Machine-learning estimates, not calculations

θ-Al<sub>2</sub>O<sub>3</sub>, Hf–La defect pair (Hf<sub>Al</sub>–La<sub>Al</sub>)
functional: ML-HSE
binding energy (positive if they attract) (Hf_Al(0) + La_Al(0) → Hf_Al–La_Al(0)): 0.35 eV

rutile SnO2 (space group P42/mnm), Ca on Sn's site next to Y on Sn's site
functional: ML-predicted HSE
binding energy (positive if they attract) (Ca_Sn(-1) + Y_Sn(-1) → Ca_Sn–Y_Sn(-2)): 0.13 eV

rutile TiO<sub>2</sub> (space group P4<sub>2</sub>/mnm), Sn–C defect pair (Sn<sub>Ti</sub>–C<sub>i</sub>)
functional: ML-predicted HSE
binding energy (positive if they attract) (Sn_Ti(0) + C_i(-1) → Sn_Ti–C_i(-1)): -0.02 eV

α-quartz SiO<sub>2</sub>, N hopping between interstitial positions, neutral
functional: surrogate r²SCAN
migration barrier: 1.34 eV